Estimates from a network trained on simulations for known or invented materials (not first-principles results).

Calculations on orthorhombic V-Rh-Pd compound V₃Rh₂Pd₃ (space group Immm) with ML-r2SCAN yield a bulk modulus B_0 of 191 GPa.

Calculations on monoclinic Rb₆UCr₄O₁₈ (rubidium uranium chromium oxide) (space group C2/c) with ML-r2SCAN yield an effective mass (holes) of 23.2 mₑ.

With ML-r2SCAN, we obtain for monoclinic Pd₃MnO₈ (palladium manganese oxide) (space group C2) an average LTC at 300 K excluding isotope scattering, from r2SCAN Boltzmann transport calculations of 47 W m⁻¹ K⁻¹.

With ML-DD-RSH-CAM, we obtain for an O interstitial in orthorhombic SrNiO₂ (strontium nickel oxide) (space group I222) (remark: further charges may be stable) an E(0/1+) - E_VBM of 0.82 eV.

With ML-r2SCAN, we obtain for the HfSiO₄–largely disordered Re₃Y interface (remark: a learned potential made the glass; this method failed a lab check) an EWF of 3.83 eV.

Calculations on a-Si₀.₄₆Ge₀.₂₇Zr₀.₁₈Al₀.₀₉O₁.₉₅₅ with ML-r2SCAN+rVV10 (remark: a learned potential made the glass) yield a ρ of 3.18 g cm⁻³.

Calculations on tetragonal calcium sulphate (space group I4₁/a) with ML-r2SCAN (remark: without LO-TO splitting) yield a maximum zone-center phonon frequency (no LO-TO splitting) of 1132 cm^-1.

Calculations on monoclinic ZnFeTa₂O₇ (zinc iron tantalum oxide) (space group C2) with ML-r2SCAN+U yield a predicted VBM–CBM gap of 2.48 eV.